Learned estimates of DFT results

At the ML-DFT (r2SCAN) level, Y₉Zn₂Ag₆Rh₄ [Fm-3m] shows a bulk modulus K of 86 GPa.
According to ML-r2SCAN+rVV10, Pt(100)/ML PtTe₂ has an ideal work of separation (unrelaxed) of 2.09 J m-2.